formula  symmetry  method  estimated electronic band gap [eV]
KNi2VSe4  Ama2  ML-DD-r2SCANH with spin-orbit coupling  1.50